Surrogate-model predictions

h-BN in P63/mmc, O_N-Y_B pair / estimated HSE06 (remark: shallow levels aren't counted) / 0/-1 charge-state transition energy above the VBM 5.05 eV
bulk 2H-MoS2, nearest-neighbour configuration of one Li atom in an interstitial position and one Al atom in place of a host Mo atom / ML-estimated HSE06 / reaction energy gain for Al_Mo(-3) + Li_i(+1) → Al_Mo–Li_i(-2) 1.42 eV
beta-Si3N4, Sn_Si-Zn_Si complex / ML-HSE06 / binding energy (positive if they attract) (Fermi level at the conduction band's bottom) -1.47 eV
monoclinic HfO2, F substituting for O paired with substitutional Fe on the Hf sublattice / ML-predicted HSE06 / fixed-charge binding energy (q = -1) 0.93 eV